These calculated values have been blurred a little, so none is exact

crystal, symmetry, system, functional, remark, result
hexagonal La2O3, -, N_O-V_O complex, approximate HSE06, a level of v_O(-1) may be missing; a level of N_O–v_O may be missing, pair binding energy (N_O(-1) + v_O(-1) → N_O–v_O(-2)) -0.36 eV
wurtzite AlN, -, vacancy on the N site beside an Al vacancy, approximate HSE06, -, +3/+2 charge-state transition energy above the VBM 0.45 eV
α-Al2O3, R-3c, nearest-neighbor pair of a zirconium atom occupying an aluminum site and a fluorine atom occupying an oxygen site, approximate HSE06, -, pair binding energy for a Fermi level at the valence band's top -0.58 eV
YF3, Pnma, "B atom at an interstitial site with charge -1, orthorhombic, unpaired electrons: 2", approximate r2SCAN, "In HSE06 the form with 0 unpaired electrons is 0.13 eV lower, and its own barrier is 1.29 eV", long-range migration barrier (within the (1 0 0) plane) 0.99 eV
Nb, Im-3m, "Mn on Nb moving with a neighbouring V_Nb, bcc", approximate r2SCAN, -, energy barrier for diffusion (excluding formation) (in all three dimensions) 0.67 eV
hafnon (HfSiO4), -, 1NN complex of the N-on-O substitution with Si occupying one Hf site, approximate HSE06, -, "-2/-3 level, VBM-referenced 6.2 eV"
HfZrO4, Pc, "Al_Hf-La_Hf pair, an ordered alloy", approximate HSE06, -, complex binding energy with E_F at the conduction band's bottom 0.38 eV
zinc-blende InP, -, Be substituting for In adjacent to the V_P defect, approximate HSE06, -, charge-conserving binding energy for Be_In(-1) + v_P(+1) → Be_In–v_P(0) 0.58 eV
GaSb, F-43m, "diffusing H interstitials in charge state +1, zinc-blende", approximate HSE06, -, diffusion barrier (in all three dimensions) 0.99 eV
polar orthorhombic HfO2, -, F on O's site next to interstitial H, approximate HSE06, -, binding energy (positive if they attract) (F_O(+1) + H_i(+1) → F_O–H_i(+2)) -0.61 eV
zinc-blende GaAs, -, S on As's site next to a vacancy of Ga, approximate HSE06, v_Ga can rearrange into a lower defect, pair binding energy at total charge -1 0.98 eV
wurtzite ZnO, P63mc, nearest-neighbour configuration of substitutional Cu on the Zn site and Al occupying one Zn site, approximate HSE06, -, transition level above valence band (+1/0) 2.76 eV
monoclinic ZrO2, -, Ga_Zr-N_O pair, approximate HSE06, -, binding energy with the Fermi level at the conduction band's bottom 0.01 eV
InGaZnO4, P2/m, "lithium in place of one zinc atom next to a missing oxygen atom, an ordered alloy", approximate HSE06, -, binding energy in the neutral charge state 2.37 eV
cubic Y2O3, Ia-3, F replacing an O atom paired with Ge on the Y site, approximate HSE06, -, binding energy (positive if they attract) (F_O(0) + Ge_Y(-1) → F_O–Ge_Y(-1)) 1.67 eV
rutile TiO2, -, F on O's site next to a vacancy of O, approximate HSE06, sensitive to the host's soft mode, energy gain upon F_O(0) + v_O(+1) → F_O–v_O(+1) -0.27 eV
4H-SiC, -, Ga_Si-S_C complex, approximate HSE06, -, transition level above valence band (+1/0) 3.17 eV
β-Si3N4, -, vacant Si site, approximate HSE06, v_Si can rearrange into a lower defect, -2/-3 level relative to the VBM 3.28 eV
wurtzite GaN, -, Si on Ga's site next to Sn on Ga's site, approximate HSE06, -, binding energy for E_F pinned at the conduction band's bottom -0.37 eV
monoclinic Ga2O3, -, Al_Ga-F_O complex, approximate HSE06, -, binding energy evaluated at the conduction band's bottom -0.34 eV
C, -, "-1 state of interstitial Br, diamond-cubic", approximate r2SCAN, "r2SCAN's barrier changed by +0.36 eV from the smaller supercell to the larger, so it may not be converged in the cell's size", migration barrier (in all three dimensions) 5.95 eV
Y3Al5O12, Ia-3d, "arsenic migration by the interstitial mechanism, garnet, charge -1", approximate HSE06, "In r2SCAN a form with the displaced host atom further from the guest, or the host further rearranged, lies up to 0.4 eV below the lowest compact form; The lowest form's or the saddle's largest moves, in the smaller cell and then in HSE06, add up to over 0.8 Å, so HSE06's value is less sure", diffusion barrier (in all three dimensions) 1.01 eV
bulk 2H-WSe2, -, N replacing a Se atom next to the W vacancy, approximate HSE06, N_Se–v_W(0) is lower with its parts further apart, location of ε(0/-1) above the valence band edge 0.15 eV
Si2N2O, Cmc21, "mobile interstitial Zr in charge state +2, orthorhombic, unpaired electrons: 2", approximate r2SCAN, -, migration enthalpy (along [0 0 1]) 1.13 eV